ML-HSE06 + spin-orbit coupling gives ZnS0.1875Se0.8125/In0.5Al0.5As0.25P0.75 on GaAs(110) (remark: this method failed a lab check) a conduction band step from ZnS₀.₁₈₇₅Se₀.₈₁₂₅ to In₀.₅Al₀.₅As₀.₂₅P₀.₇₅ of 0.11 eV.